Compound  Symmetry  Case  Theory  Remark  Transition level above valence band (+1/0) [eV]
trigonal La6Gd2O11  P-3m1  O-site F  ML-r2SCAN with HSE06 band edges  further charges may be stable  1.34